Surrogate-model predictions

With ML-predicted HSE06, we obtain for Mo on Hf's site next to interstitial F in monoclinic HfO2 (space group P21/c) (remark: shallow levels aren't counted) an E(1-/2-) - E_VBM of 4.7 eV.